Machine-learning estimates, not calculations

1. GaN, Na-In pair (Na_i–In_Ga): estimated DFT-HSE06 pair binding energy (isolated defects minus complex) for Fermi level at the conduction band minimum 0.07 eV